Machine-learning estimates, not calculations

ML-estimated r²SCAN+rVV10 predicts that Ir(111) on Ti-terminated Ti<sub>5</sub>Si<sub>3</sub>(0001) (remark: this method has passed no lab check, and failed one on pairs that react) has a work of separation (WoS) of 5 J/m².
ML-estimated r²SCAN+rVV10 predicts that a VB(010)/ScAl<sub>3</sub>(110) junction has a work of interfacial separation of 4.2 J/m².